## Ba5Nb4O15 (0001)/Mg4Ta2O9 (0001)
ML-r2SCAN+rVV10 with HSE06 band edges results
valence band step from Mg4Ta2O9 to Ba5Nb4O15: -0.07 eV

## LaZnRh [P63/mmc], (10-13) surface
ML-DFT (r2SCAN) results
WF: 3.04 eV